Learned estimates of DFT results for known or invented materials (not simulated directly)

[ML-HSE06 + SOC] Ga0.5625In0.4375As/AlSb0.5625As0.4375 heterojunction grown on In0.55Ga0.45As(001) (remark: this method failed a lab check): ΔEc (AlAs0.4375Sb0.5625 relative to In0.4375Ga0.5625As) = 0.88 eV
[ML-HSE] amorphous Si64Al18Sc18 oxynitride with 25% N (remark: a learned potential made the glass): estimated band gap including tail states = 4.41 eV
[ML-r²SCAN] Na2SnSeO6 (P2_1/c, no. 14), at T = 300 K: isotope-pure lattice thermal conductivity (LTC) = 6.0 W/(m·K)
[ML-r2SCAN+rVV10] bilayer MnAsSe3 (remark: this method failed a lab check): energy per unit area required to separate the layers = 0.287 J/m²
[ML-r2SCAN+D3] amorphous Sb24Se48Si28 (remark: a learned potential made the glass): estimated electronic band gap ignoring tail states = 1.59 eV
[ML-HSE] LaNbPO (P4/nmm): estimated energy band gap = 0.00 eV
[ML-r²SCAN] amorphous Co59Fe28Nb13 (remark: a learned potential made the glass): mass density = 8.56 g/cm^3
[ML-r²SCAN] Ti2VPtC (P4/mmm, no. 123), (112)-oriented surface: WF = 3.63 eV
[ML-HSE06+D3] Be2TeSe (Pmc2_1, no. 26): estimated energy band gap = 2.97 eV
[ML-HSE06 + SOC] AlAs0.4375Sb0.5625/Al0.5625Ga0.4375As0.0625Sb0.9375 on InP(001) (remark: this method failed a lab check): ΔEv (AlAs0.4375Sb0.5625 relative to Al0.5625Ga0.4375As0.0625Sb0.9375) = -0.58 eV
[ML-r²SCAN] Mg3O2S (Immm): ε(0) = 13.4
[ML-r²SCAN] AlGa2Fe3NiPd4 (C2/m, no. 12): estimated energy band gap = 0.00 eV
[ML-r2SCAN+rVV10] SrLaPTe2S (Cmcm, no. 63), (130)-oriented surface, from the bulk band edges: E_vac − E_VBM = 4.47 eV
[an ML model of a dielectric-dependent hybrid + SOC] SrZr0.25Hf0.75O3/Sr0.5Ba0.5Zr0.25Ti0.75O3 on Sr0.5Pb0.5SnO3(001) (remark: this method failed a lab check): ΔEv (SrZr0.25Hf0.75O3 relative to Sr0.5Ba0.5Zr0.25Ti0.75O3) = -0.70 eV
[ML-HSE06 + SOC] Ga0.0625In0.9375P/Al0.625In0.375P heterojunction grown on GaAs(110) (remark: this method failed a lab check): ΔEv (In0.9375Ga0.0625P relative to In0.375Al0.625P) = 0.53 eV
[ML-GGA-PBEsol] WCr47C48 (P-62m): modulus of rigidity = 233 GPa
[ML-r²SCAN] NaGaSnO4 (Pmc21), (010) surface: E_vac − E_VBM = 6.46 eV
[an ML model of the study of adsorption in HSE06+D4 (starting from r2SCAN+rVV10's structures)] Li3Sc(BO3)2 (P2_1/c, no. 14), (001)-oriented surface: ΔE_ads of O (HSE06-D4) = 3.29 eV
[ML-r²SCAN] CuUO3Cl (Imma, no. 74): high-frequency dielectric constant = 5.56
[ML-r²SCAN] LiLaSeS (Cc, no. 9): electron effective mass m* = 0.69 m0
[ML-HSE] Fr3Mn3Al3CrF20 (Pbcm, no. 57): estimated energy band gap = 4.18 eV
[ML-r²SCAN] crystalline Zr3MoC4 on amorphous HfO2 (remark: a learned potential made the glass; this method failed a lab check): effective workfunction Φ_eff = 4.15 eV
[ML-r2SCAN+rVV10] ZnSr2Te3 (Cc), (010) surface: E_vac − E_VBM = 4.80 eV
[ML-r2SCAN+rVV10 with HSE06 band edges] Cs3BiTe3 (P213), Pb on Bi's site, in the growth that favours it most (remark: further charges may be stable): formation energy with the Fermi level at midgap = 0.26 eV
[ML-HSE06 + SOC] Ge0.625Si0.375/AlP0.125As0.875 heterojunction grown on In0.3125Ga0.6875As(001) (remark: this method failed a lab check): ΔEv (Si0.375Ge0.625 relative to AlAs0.875P0.125) = 0.92 eV
[ML-r2SCAN on a learned potential's paths] silver gallium selenide (AgGaSe2) (Pm-3m, no. 221), vacancy-mediated Ag self-diffusion, path: the easiest: E_mig = 0.28 eV
[ML-r2SCAN with HSE06 band edges] film of TiSb on AlN(000-1) (remark: this method failed a lab check): n-SBH = 1.86 eV
[ML-r2SCAN+rVV10] MnV2Te4 (C2/m, no. 12): formation energy from the elements = -0.55 eV/atom
[ML-r²SCAN] potassium aluminate (KAlO2) (Aea2, no. 41): estimated energy band gap = 4.61 eV
[ML-r²SCAN] Ag5SiS4 (Pnnm), (100) surface: surface formation energy = 0.31 J/m²
[ML-r2SCAN+rVV10] Ba2SrPbS4 (Imma, no. 74), at T = 300 K: isotope-pure lattice thermal conductivity (LTC) = 1.78 W/(m·K)
[ML-r²SCAN] Mg2GeSiSb4 (Pmn2_1, no. 31), neutral V_Sb, antimony chemical potential at its upper limit: E_form = 2.02 eV